Machine-learning estimates (not first-principles results)

| Crystal | Symmetry | Case | Method | Remark | E_form (EF at midgap) [eV] |
|---|---|---|---|---|---|
| La₄MnSe₇ (lanthanum manganese selenide) | Cm, monoclinic | Mn vacancy, at the defect's most favorable μ limit | ML-r2SCAN+rVV10 with HSE06 band edges | further charges may be stable | 0.3 |